{"formula": "amorphous Zr0.62Mg0.32La0.06O0.66N0.66", "xc": "ML-r2SCAN with HSE06's shift", "remark": "a learned potential made the glass; this method failed a lab check", "predicted Tauc gap [eV]": 3.12}
{"formula": "Rh2InAl", "sg": "P4/mmm", "xc": "ML-r2SCAN+rVV10", "formation energy [eV/atom]": -0.83}
{"formula": "AlGa7", "sg": "Fm-3m", "xc": "ML-r²SCAN", "remark": "without LO-TO splitting", "highest zone-center phonon frequency [cm-1]": 236}
{"formula": "LuSnHCO4", "sg": "P-1", "xc": "ML-r2SCAN+rVV10", "remark": "without LO-TO splitting", "highest zone-center phonon frequency [cm-1]": 3171}
{"formula": "amorphous Si54B32Al14 oxynitride with 5% N", "xc": "ML-r²SCAN", "remark": "a learned potential made the glass", "static dielectric constant": 4.12}
{"formula": "Au with N in solid solution (450 K)", "xc": "ML-r²SCAN", "free energy of segregation to grain boundaries [eV]": -0.36}
{"formula": "amorphous Ge21Se54S25 (at.%)", "xc": "ML-r2SCAN+rVV10", "remark": "a learned potential made the glass", "formation energy [eV/atom]": -0.12}
{"formula": "amorphous Zn77Te23 oxide", "xc": "ML-r2SCAN+rVV10", "remark": "a learned potential made the glass", "formation energy [eV/atom]": -1.50}
{"formula": "W3B", "sg": "Cmcm", "case": "(131) surface plane", "xc": "ML-r²SCAN", "surface energy [J/m2]": 3.34}
{"formula": "Ta3N5", "sg": "Cmcm", "case": "Mo substituting for Ta", "xc": "ML-HSE06", "remark": "further charges may be stable", "transition level above valence band (0/-1) [eV]": 2.01}
{"formula": "NpY3Na4S8", "sg": "R-3m", "xc": "ML-r²SCAN", "bulk modulus [GPa]": 50.0}
{"formula": "Sm2Ni3Rh", "sg": "R-3m", "xc": "ML-r²SCAN", "shear modulus [GPa]": 43.0}